These calculated values have been blurred a little, so none is exact

Within approximate HSE06, Al on Hf's site next to Ta on Hf's site in monoclinic HfO2 (space group P21/c) is found to have a transition level ε(0/−) measured from the VBM of 4.45 eV.
A N atom occupying an O lattice site paired with an O vacancy in C-type Sc<sub>2</sub>O<sub>3</sub> was studied in approximate HSE06, where its transition level ε(4+/2+) measured from the VBM equals 1.5 eV.